Estimated by a model fitted to DFT

Task: estimate the ML-r2SCAN+rVV10 result for F-43m AlAs(110) on Fm-3m K2PdCl6(110).
Answer: work of separation 0.81 J/m²

Task: estimate the ML-r2SCAN+rVV10 result for NdHg (100) [Pm-3m] on ZrO2 (100) [P4_2/nmc] (remark: this method failed a lab check: work of separation).
Answer: work of separation 1.67 J/m²

Q: What does ML-r2SCAN+rVV10 give for Ba2TiO4 (10-1) [P2_1/c] on InAs (110) [F-43m]?
A: The work of separation is 1.01 J/m².

Q: What does ML-r2SCAN+rVV10 give for TiC (100) [Fm-3m] on CuAu (110) [P4/mmm]?
A: The work of separation is 2.19 J/m².

Q: What does ML-r2SCAN+rVV10 give for Sn (101) [I4_1/amd] on CuAlO2 (01-12) [R-3m] (remark: this method failed a lab check: work of separation)?
A: The work of separation is 0.58 J/m².

Q: What does ML-r2SCAN+rVV10 give for Sc3InN (100) [Pm-3m] on MgPd (110) [Pm-3m]?
A: The work of separation is 2.51 J/m².

Q: What does ML-r2SCAN+rVV10 give for Ta2Si (101) [I4/mcm] on AgAlS2 (110) [I-42d] (remark: this method failed a lab check: work of separation)?
A: The work of separation is 1.94 J/m².

Task: estimate the ML-r2SCAN+rVV10 result for I4/mmm KAgO(101) on Pnna BiNbO4(010).
Answer: work of separation 0.78 J/m²

Task: estimate the ML-r2SCAN+rVV10 result for LaRu2 (111) [Fd-3m] on Ti8C5 (0001) [R-3m].
Answer: work of separation 3.27 J/m²

Task: estimate the ML-r2SCAN+rVV10 result for Pm-3m TiRe(110) on P63/mmc Co(10-10).
Answer: work of separation 4.81 J/m²

Q: What does ML-r2SCAN+rVV10 give for Pt2B (0001) [P6_3/mmc] on ScPt3 (111) [Pm-3m]?
A: The work of separation is 3.74 J/m².

Q: What does ML-r2SCAN+rVV10 give for P63/mmc BaAgP(10-10) on P4/nmm AcOBr(001)?
A: The work of separation is 0.35 J/m².